Values estimated by a neural network.

ML-GGA-PBEsol run on trigonal Rh₂Pd₂Zn₆Mg₁₀Pr (space group P3̄m1, no. 164) finished: shear modulus = 33.8 GPa
ML-r²SCAN run on rhombohedral ordered Ga₀.₂₅Al₁.₇₅O₃ (space group R3̄, no. 148), Al and Ga on each other's sites, charge: 0 finished: site-exchange energy for two neighboring atoms = -0.06 eV
ML-r2SCAN+rVV10 run on tetragonal potassium silicide (space group P4₂/nmc, no. 137) finished: E_form = -0.12 eV per atom
ML-r2SCAN+rVV10 run on R-3m RbTbSe2(0001) on R-3 BaSnF6(11-20) (remark: this method failed a lab check) finished: W_sep = 0.30 J m⁻²
ML-r2SCAN, quasi-harmonic to first order run on tetragonal SnInCuTe₄ (space group I4̄, no. 82) finished: αV/3 at 300 K (r2SCAN) = 10.8 10⁻⁶/K
ML-r²SCAN run on K3Ga2AgSn9 (space group I41/amd), (310) surface finished: specific surface energy = 0.44 J m⁻²
ML-r2SCAN+U run on orthorhombic TlNiK₂F₇ (space group Imma, no. 74) finished: hole effective mass mp* = 2.77 m0
ML-HSE run on monoclinic TiAl₂Cl₈ (space group C2/c, no. 15) finished: estimated electronic band gap = 3.28 eV
ML-r²SCAN run on monoclinic RhBa₂KH₈ (space group P2, no. 3) finished: static dielectric constant κ = 10.3
ML-r²SCAN run on orthorhombic MnCrNb (space group Imma, no. 74) finished: Drude plasma frequency = 2.67 eV
ML-r²SCAN run on Ru₂P/InP(110) Schottky junction finished: specific interface energy γi = 0.75 J m⁻²
ML-r²SCAN run on hexagonal FeBeSiO₃N (space group P6₃/m, no. 176) finished: E_form = -2.07 eV per atom